Calculated results with some random noise added

* HfO2 (Pca21), interstitial Zr atom in charge state +2, polar orthorhombic, unpaired electrons: 2: approximate r2SCAN (remark: The search reached its limit of time before it had tried every likely hop, so a lower path is likelier than usual; r2SCAN's barrier changed by +0.51 eV from the smaller supercell to the larger, so it may not be converged in the cell's size; If the spin changes on the way, to 0 unpaired electrons, the barrier in r2SCAN could be as low as 2.00 eV; If the spin changes on the way, to 0 unpaired electrons, the barrier in HSE06 could be as low as 2.05 eV) hopping barrier for long-range diffusion (within the (0 1 0) plane) 3.19 eV